Machine-learning estimates.

ML-r²SCAN run on tetragonal CaZnIn4Si2N8 (I-42m, No. 121) finished: largest shear piezoelectric modulus d = 10 pC/N
ML-r²SCAN run on tetragonal Ti2NiRuSb2 (I-42d, No. 122) finished: largest shear piezoelectric modulus d = 17 pC/N